ML-r2SCAN meta-GGA gives Mg3Ta5Ti6C12 [I4/mmm, no. 139] a ρλ along the worst axis of 55 ×10⁻¹⁶ Ω m².
ML-r2SCAN meta-GGA gives niobium pentoxide [Cmcm, no. 63] a B of 112 GPa.
ML-r²SCAN+U predicts that Rb6Co2O7 [P2_1/c, no. 14] has an elastic tensor component C33 of 57 GPa.
ML-r2SCAN meta-GGA predicts that NpTaAgHI8 [P-4, no. 81] has a r2SCAN band gap without spin-orbit coupling of 0.83 eV.
ML-r2SCAN meta-GGA predicts that LiZn6Cr2Si6Rh10 [P-6m2, no. 187] has a minimum unscreened plasma frequency of 1.72 eV.
ML-r2SCAN meta-GGA gives Y2Pd3PtMg4 [P-4m2, no. 115] a heat of formation with spin-orbit effects included of -0.71 eV per atom.
ML-r2SCAN meta-GGA predicts that Sc10Zn3Ni3 [C2/m, no. 12] has a tensile modulus of 76 GPa.
ML-HSE06 hybrid DFT gives Tl2Cr2CoF14 [I4/mmm, no. 139] a below-gap reflectance of 0.0638.
ML-r2SCAN meta-GGA predicts that ScZrCoRu [F-43m, no. 216] (remark: probably metallic, and in good metals electrons carry most of the heat) has a κL,min of 1.02 W m-1 K-1.
ML-r2SCAN meta-GGA predicts that BaNiHfS3 [Cmcm] has an average phonon frequency ⟨ω⟩ of 187 cm-1.
ML-r²SCAN + spin-orbit coupling predicts that CsBi2CuS4 [Pm] has a linear-in-k valence-band spin-splitting parameter of 0.1636 eV Å.
ML-r²SCAN+rVV10 predicts that Nb3Co [Fm-3m, no. 225] has an energetic preference for ferromagnetism over the lowest-lying alternative ordering of -1 meV per magnetic atom.
ML-r²SCAN shifted to the HSE06 gap gives AlTiTaO6 [Pnc2, no. 30] an E_onset (direct absorption, α = 1/μm) of 4.57 eV.
ML-r2SCAN meta-GGA gives Ho2CdGe2 [P4/mbm, no. 127] a shear sound velocity of 2.45 km s⁻¹.
ML-r²SCAN+rVV10 gives Si–W–O glass (21.6 at.% Si, 8.8 at.% W and 69.6 at.% O) (remark: a learned potential made the glass) a mean coordination of the cations of 4.32.
ML-r2SCAN meta-GGA gives tantalum pentoxide [Cm, no. 8] a hole polaron binding energy of 333 meV.
ML-r2SCAN meta-GGA gives In5ZnB [P-4m2, no. 115] an unscreened Drude plasma frequency ħω_p of 6.48 eV.
ML-r²SCAN shifted to the HSE06 gap predicts that KGaGeO4 [P2_1, no. 4] has an index of refraction for c-polarized light (589 nm) of 1.65.
ML-r2SCAN meta-GGA predicts that MgAuIn [P-62m, no. 189] has a ρλ along the worst axis of 15.5 ×10⁻¹⁶ Ω m².
ML-r²SCAN+rVV10 gives the P-3m1 La2O2S(0001)/R-3m SmSI(0001) interface an interfacial dipole energy of 0.19 eV.
ML-r²SCAN with HSE06 band edges gives the Ge(111)/ZrBi interface (remark: this method failed a lab check) a hole barrier height of 0.18 eV.
ML-r²SCAN+rVV10 gives U3Tl3PtSe6F2 [I4/mmm, no. 139] a DOS(EF) (with SOC) of 0.413 per eV per atom.
ML-r2SCAN meta-GGA gives RuCoGa2 [I4/mmm, no. 139] a reflectivity at 450 nm of 44.7 %.
ML-r2SCAN meta-GGA predicts that Tb5Zn2Sb [I4/mcm] has a maximum plasma frequency of 2.08 eV.
ML-r2SCAN meta-GGA gives Y7MgAl16 [P4/mmm] an A^U of 0.251.
ML-r²SCAN+rVV10 gives Re(0001) on B-ended ReB2(0001) (rhenium diboride structure) an interlayer distance at the interface of 1.68 Å.
ML-r²SCAN+rVV10 predicts that Cs6V6Fe2S33 [P1] (at 300 K) has a phonon frequency below which 90% of the heat is carried of 90 cm-1.
ML-r²SCAN+rVV10 gives the R-3m B6O(01-12)/P4/nmm WO3(001) interface an interfacial dipole energy of -0.61 eV.
ML-r²SCAN+rVV10 gives KTb2Ag3Te5 [Cmcm, no. 63] an electron density-of-states effective mass of 0.96 m_e.
ML-r²SCAN+rVV10 shifted to the HSE06 gap predicts that Rb2Pb2Te3 [I2_13, no. 199] has a maximum theoretical PV efficiency for a 0.5-micrometer-thick absorber (direct absorption only) of 26.3 %.
ML-r2SCAN meta-GGA predicts that ZrMn2Co4Si [I4/mmm, no. 139] has a largest magnetic moment from the spin density integrated over an atomic sphere of 3.27 μ_B.
ML-r2SCAN meta-GGA gives a (11-20)-oriented surface of AgMgF3 [R-3c, no. 167] a predicted band gap at the surface of 2.58 eV.